crystal & symmetry & system & theory & median speed (heat carriers) [km/s] \\
\hline
WLa$_2$O$_6$ & P2/c, #13 & at a temperature of 300 K & ML-DFT (r2SCAN) & 2.52 \\
MnCdOS & R3m, #160 & at a temperature of 300 K & ML-DFT (r2SCAN) & 2.08 \\
SnRaO$_2$ & I4$_1$md, #109 & at a temperature of 300 K & ML-DFT (r2SCAN) & 1.76 \\
Sr14Nb4SbRuO29 & P21/c & at 300 K & ML-DFT (r2SCAN) & 2.86 \\
MgNa$_4$N$_2$ & P2/m, #10 & at a temperature of 300 K & ML-r2SCAN+rVV10 & 3.31 \\
K$_2$In$_3$Fe$_3$Te$_9$Pb$_2$ & P2$_1$, #4 & at a temperature of 300 K & ML-r2SCAN+rVV10 & 1.118 \\
Ti$_5$Sb$_2$As$_3$P$_5$Se$_{30}$ & P2$_1$, #4 & at a temperature of 300 K & ML-DFT (r2SCAN) & 1.36 \\
MgZn2Se3 & P63mc & at 300 K & ML-r2SCAN+rVV10 & 2.10 \\
ZnCdHg2S4 & P-1 & at 300 K & ML-r2SCAN+rVV10 & 1.38 \\
TaLi$_2$Ge$_2$SbO$_{10}$ & Pm, #6 & at a temperature of 300 K & ML-DFT (r2SCAN) & 3.17 \\
YNa$_2$P$_3$ & C222, #21 & at a temperature of 300 K & ML-DFT (r2SCAN) & 2.65 \\
Be$_2$GeO$_4$ & Pnnm, #58 & at a temperature of 300 K & ML-DFT (r2SCAN) & 5.16 \\
erbium chromite & Pnma, #62 & at a temperature of 300 K & ML-r2SCAN+U & 3.13 \\
NbLi$_3$Te$_2$Se$_2$ & Cmm2, #35 & at a temperature of 300 K & ML-r2SCAN+rVV10 & 1.42 \\
MoAl2Cr3S8 & R3m & at 300 K & ML-DFT (r2SCAN) & 3.59 \\
Na$_3$BP$_6$IrS$_3$ & P6$_3$/mmc, #194 & at a temperature of 300 K & ML-DFT (r2SCAN) & 2.28 \\
Ti4V2O9 & Cc & at 300 K & ML-r2SCAN+U & 3.97 \\
SrCdPF & P4/nmm & at 300 K & ML-DFT (r2SCAN) & 2.18 \\
TlCd$_2$LiSe$_4$ & Pmn2$_1$, #31 & at a temperature of 300 K & ML-r2SCAN+rVV10 & 1.43 \\
ScCrIn$_2$F$_8$ & P$\bar{1}$, #2 & at a temperature of 300 K & ML-r2SCAN+U+rVV10 & 2.04 \\
Al$_2$NiGeO$_6$ & C2/c, #15 & at a temperature of 300 K & ML-r2SCAN+U & 4.47 \\
GaSr$_2$AsSe$_5$ & P6$_3$mc, #186 & at a temperature of 300 K & ML-r2SCAN+rVV10 & 1.72 \\
MnCoDy$_2$O$_6$ & P2$_1$/c, #14 & at a temperature of 300 K & ML-r2SCAN+U & 2.96 \\
strontium bromide & P2$_1$, #4 & at a temperature of 300 K & ML-r2SCAN+rVV10 & 1.45 \\
Mo$_3$Ni$_3$CoMgC$_2$O$_{15}$ & R$\bar{3}$, #148 & at a temperature of 300 K & ML-r2SCAN+U & 3.28 \\
LaWN3 & P21/m & at 300 K & ML-DFT (r2SCAN) & 2.54 \\
La$_4$As$_4$SeS$_{39}$ & Pmmm, #47 & at a temperature of 300 K & ML-r2SCAN+rVV10 & 1.58 \\
HgMgGe$_2$As$_4$ & I$\bar{4}$, #82 & at a temperature of 300 K & ML-DFT (r2SCAN) & 1.86 \\
CrPSe$_2$S$_2$ & C2/m, #12 & at a temperature of 300 K & ML-r2SCAN+rVV10 & 2.53 \\
GaIn$_2$N$_3$ & Pnnm, #58 & at a temperature of 300 K & ML-DFT (r2SCAN) & 3.03 \\
SrCa2S3 & Immm & at 300 K & ML-r2SCAN+rVV10 & 3.00 \\
FeMgBO$_4$ & Cm, #8 & at a temperature of 300 K & ML-r2SCAN+U & 4.37 \\